## β-Al$_{1.25}$Ga$_{0.75}$O$_{3}$/β-AlYO$_{3}$ heterojunction, coherently strained to ($\bar{2}$01)-oriented β-Ga$_{2}$O$_{3}$
an ML model of a dielectric-dependent hybrid+SOC results
remark: this method failed a lab check
VBO (β-Al$_{1.25}$Ga$_{0.75}$O$_{3}$ relative to β-AlYO$_{3}$): -0.1 eV

## rhombohedral W$_{3}$TiCN$_{4}$ (#160)
ML-DFT-r2SCAN results
ΔH$_{f}$: -0.7 eV per atom